## (010)-oriented Mg₁₃RuTi₆F₄₀ surface (space group Aea2)
ML-r2SCAN+U results
E_surf: 0.70 J m⁻²

## Fd-3m Ge(100) on I-42d CuInTe2(001), fit 2
ML-r2SCAN+rVV10 with HSE06 band edges results
valence band lineup (Ge measured from CuInTe₂): 0.28 eV

## (13-3)-oriented Y₃Cu₂Bi₃O₁₀ surface (space group Cc)
ML-DFT-r2SCAN results
r²SCAN adsorption energy of H: -0.09 eV

## Nb₃Pt/In₂AsP (110) interface
ML-DFT-r2SCAN results
interfacial energy σ: 0.56 J m⁻²

## Ni₅O₄S (space group P6₃/mmc)
ML-r2SCAN, quasi-harmonic to first order results
average linear CTE at room temperature (r2SCAN): 11.3 ppm/°C

## amorphous SiAlMgSrON (17 at.% Si, 9.3 at.% Al, 9.3 at.% Mg, 4.9 at.% Sr, 54.1 at.% O and 5.4 at.% N)
ML-r2SCAN+rVV10 results
remark: a learned potential made the glass
density: 3.02 g/cm^3

## ZnPd₆Cu (space group P4/mmm), V_Zn⁰ defect, Zn-rich chemical potentials
ML-DFT-r2SCAN results
E_form: 2.47 eV

## hafnium digermanide/Ga₂AsP (001) interface
ML-DFT-r2SCAN results
interfacial energy σ: 0.25 J m⁻²